Learned estimates of DFT results for known or invented materials (not simulated directly):

At the ML-r²SCAN level, iodine in silver at 600 K shows an intergranular segregation free energy of -0.63 eV.
At the ML-r²SCAN level, SnNi3V3P5 [Immm] shows an incompressibility of 143 GPa.
At the ML-r²SCAN+rVV10 level, Zn(0001) on HfGeO4(001) (scheelite structure) (remark: this method failed a lab check) shows an ideal work of separation of 0.46 J m⁻².
According to ML-r²SCAN+rVV10, monolayer PbI2/VTe2 has an unrelaxed work of separation W_sep of 0.20 J m⁻².
According to ML-r²SCAN, MnRh2Se4O12 [P63] has an ε(0) of 8.1.
According to ML-r²SCAN+rVV10, the (112) surface of W5Pd4Se [P4/mmm] has a surface energy σ of 2.31 J m⁻².
At the ML-r²SCAN level, the Au4NiSr3Ba2 (131) surface [Cmcm] shows a work function Φ of 2.52 eV.
At the ML-r²SCAN level, ZrYF7 [P21] (remark: without LO-TO splitting) shows a top zone-centre optical mode of 640 cm⁻¹.
According to ML-r²SCAN, the Al2Si2O7 (010) surface [P21/c] (from the bulk band edges) has an ionization potential (IP) of 8.23 eV.
At the ML-HSE level, amorphous Ge26Sb6Se59Te9 (remark: a learned potential made the glass) shows a predicted band gap excluding tail states of 2.08 eV.
At the ML-r²SCAN level, the Ta4IrHfBa3Tl3O18 (01-12) surface [P-3m1] shows a surface energy σ of 1.10 J m⁻².
According to ML-HSE, InCa3As [C2/m] has a predicted band gap of 0.00 eV.
According to ML-r²SCAN, glassy Si0.6Sc0.26Mg0.14O1.37N0.24 (remark: a learned potential made the glass) has a predicted electronic band gap taking tail states into account of 3.50 eV.
At the ML-r²SCAN level, AlInNb4C2 [P-6m2] shows an ω_p of 3.87 eV.
At the ML-r²SCAN level, glassy Al0.54Si0.24Hf0.22O0.69N0.69 (remark: a learned potential made the glass) shows a static relative permittivity of 11.9.
According to ML-HSE06, on the structure from r²SCAN, CuGeO3 [P21/c] has a high-frequency dielectric constant ε_∞ of 4.17.